According to ML-r2SCAN+rVV10 with HSE06 band edges, a film of Pm-3m YAg(100) on C2/m In2Si2O7(010), lattice match 3 (remark: this method failed a lab check) has an electron injection barrier of 0.3 eV.

At the ML-r2SCAN+rVV10 with HSE06 band edges level, a film of Fm-3m Rh(100) on R-3m CaCN2(11-20), lattice match 3 (remark: this method failed a lab check) shows an electron injection barrier of 2.6 eV.

At the ML-r2SCAN+rVV10 with HSE06 band edges level, a film of Pm-3m AuZn(110) on P6_3/mmc SrCuAs(10-10) (remark: this method failed a lab check) shows an electron injection barrier of 0.7 eV.

At the ML-r2SCAN+rVV10 with HSE06 band edges level, a film of Pm-3n Nb3Au(111) on P6_3/mmc K3As(0001) (remark: this method failed a lab check) shows an electron injection barrier of -0.4 eV.

According to ML-r2SCAN+rVV10 with HSE06 band edges, a film of P4/mmm NbRu(101) on Pbcm PbO(100) (remark: this method failed a lab check) has an electron injection barrier of 0.4 eV.

At the ML-r2SCAN+rVV10 with HSE06 band edges level, a film of P4/mmm SrNb4O6(001) on P4_2/mnm SnO2(100), lattice match 2 (remark: this method failed a lab check) shows an electron injection barrier of -0.5 eV.

At the ML-r2SCAN+rVV10 with HSE06 band edges level, P63/mmc Cr2AlC(0001) on Fm-3m LaP(100) (remark: this method failed a lab check) shows an electron injection barrier of -0.4 eV.

At the ML-r2SCAN+rVV10 with HSE06 band edges level, Pm-3n W(100) on I41/a CaWO4(001) (remark: this method failed a lab check) shows an electron injection barrier of 1.0 eV.

At the ML-r2SCAN+rVV10 with HSE06 band edges level, a film of P6_3/mmc PtSb(10-10) on P4/mbm KAlF4(001) (remark: this method failed a lab check) shows an electron injection barrier of 5.6 eV.

According to ML-r2SCAN+rVV10 with HSE06 band edges, a film of P6_3/mmc La(0001) on Pnma SrIn2O4(100), lattice match 2 (remark: this method failed a lab check) has an electron injection barrier of -0.4 eV.

According to ML-r2SCAN+rVV10 with HSE06 band edges, a film of Pm-3m LaPb3(100) on F-43m AlSb(110) (remark: this method failed a lab check) has an electron injection barrier of 1.0 eV.

According to ML-r2SCAN+rVV10 with HSE06 band edges, P63/mmc Dy(0001) on Pnma BaI2(100) (remark: this method failed a lab check; 4f levels left out) has an electron injection barrier of 0.7 eV.

At the ML-r2SCAN+rVV10 with HSE06 band edges level, a film of Fm-3m TbAs(100) on P2_1/c TaON(11-1) (remark: this method failed a lab check; 4f levels left out) shows an electron injection barrier of 0.4 eV.

According to ML-r2SCAN+rVV10 with HSE06 band edges, Fm-3m Pd(111) on F-43m InAs(110) (remark: this method failed a lab check) has an electron injection barrier of -0.4 eV.

At the ML-r2SCAN+rVV10 with HSE06 band edges level, Fm-3m Pt(100) on Fm-3m LaN(100) (remark: this method failed a lab check) shows an electron injection barrier of -0.2 eV.

At the ML-r2SCAN+rVV10 with HSE06 band edges level, a film of Pm-3m Ti3AlC(100) on P6_3/mmc BN(0001) (remark: this method failed a lab check) shows an electron injection barrier of 2.1 eV.

According to ML-r2SCAN+rVV10 with HSE06 band edges, Pm-3m PaIr3(100) on F-43m CdS(100), fit 2 (remark: this method failed a lab check) has an electron injection barrier of 0.7 eV.

At the ML-r2SCAN+rVV10 with HSE06 band edges level, Imm2 Cu2SnTe3(010) on I4/mmm Ba2ZrO4(001) (remark: this method failed a lab check) shows an electron injection barrier of 2.5 eV.

At the ML-r2SCAN+rVV10 with HSE06 band edges level, a film of Fm-3m Al(111) on I23 Bi12SiO20(100) (remark: this method failed a lab check) shows an electron injection barrier of 0.7 eV.

At the ML-r2SCAN+rVV10 with HSE06 band edges level, a film of I4_1md TaAs(101) on P2_1/m HfSe3(001) (remark: this method failed a lab check) shows an electron injection barrier of 0.2 eV.

At the ML-r2SCAN+rVV10 with HSE06 band edges level, a film of C2/m Ni3Sn4(20-1) on P-3m1 AgScSe2(0001) (remark: this method failed a lab check) shows an electron injection barrier of 0.8 eV.

According to ML-r2SCAN+rVV10 with HSE06 band edges, a film of Fm-3m Ir(111) on P6_3/mmc InSe(0001) (remark: this method failed a lab check) has an electron injection barrier of 0.1 eV.

At the ML-r2SCAN+rVV10 with HSE06 band edges level, a film of P6_3/mmc Co(0001) on P6_322 BaAl2O4(0001) (remark: this method failed a lab check) shows an electron injection barrier of 1.9 eV.

At the ML-r2SCAN+rVV10 with HSE06 band edges level, a film of P6_222 NbSi2(0001) on Pnma CaZrO3(100) (remark: this method failed a lab check) shows an electron injection barrier of 1.4 eV.

According to ML-r2SCAN+rVV10 with HSE06 band edges, a film of P6_3/mmc Ti2GaN(0001) on Pna2_1 MgSiN2(100) (remark: this method failed a lab check) has an electron injection barrier of 2.4 eV.

At the ML-r2SCAN+rVV10 with HSE06 band edges level, Im-3m Ta(110) on P-1 HfZrO4(001) [baddeleyite (001)] (remark: this method failed a lab check) shows an electron injection barrier of 1.1 eV.

At the ML-r2SCAN+rVV10 with HSE06 band edges level, a film of P6_3mc MoN(10-10) on R3m InSe(0001) (remark: this method failed a lab check) shows an electron injection barrier of -0.1 eV.

At the ML-r2SCAN+rVV10 with HSE06 band edges level, a film of P4_2/nmc Nb4O5(100) on I-43d Th3Sb4(110) (remark: this method failed a lab check) shows an electron injection barrier of -0.2 eV.

At the ML-r2SCAN+rVV10 with HSE06 band edges level, a film of Fm-3m Al(100) on Cmc2_1 Ag5SbS4(010) (remark: this method failed a lab check) shows an electron injection barrier of 0.6 eV.

At the ML-r2SCAN+rVV10 with HSE06 band edges level, a film of Pm-3m YAg(100) on Pm-3m KZnF3(100) (remark: this method failed a lab check) shows an electron injection barrier of 0.8 eV.

At the ML-r2SCAN+rVV10 with HSE06 band edges level, a film of Pm-3m LaCd(110) on P6_3mc AlN(10-10), lattice match 2 (remark: this method failed a lab check) shows an electron injection barrier of 2.6 eV.

At the ML-r2SCAN+rVV10 with HSE06 band edges level, a film of R-3c Ni3C(01-12) on I-42d AgAlTe2(110) (remark: this method failed a lab check) shows an electron injection barrier of 1.1 eV.